Calculated results with some random noise added

Formula & System & Theory & Remark & Result \\
\hline
monoclinic ZrO2 & N_O substitutional defect and Si on the Zr sublattice side by side & approximate HSE06 & the host may rearrange around N_O–Si_Zr(+7); N_O–Si_Zr(+7) may not be converged; N_O–Si_Zr(+5) can rearrange into a lower defect; N_O–Si_Zr(+5) may not be converged & energy of the +7/+5 transition below the conduction band bottom 4.76 eV \\
alpha-Al2O3 & Y_Al-Zr_Al pair & approximate HSE06 & - & distance of the 0/-1 level below the conduction band 1.24 eV \\